Within ML-r2SCAN, KSrB5O9 (I213) (remark: without LO-TO splitting) is found to have a top zone-centre optical mode of 1521 1/cm. Within ML-r2SCAN, amorphous SiO₂–Al₂O₃–B₂O₃ (83.7 mol% SiO₂, 9.9 mol% Al₂O₃, 6.4 mol% B₂O₃) (remark: a learned potential made the glass) is found to have an ε(0) of 4.1.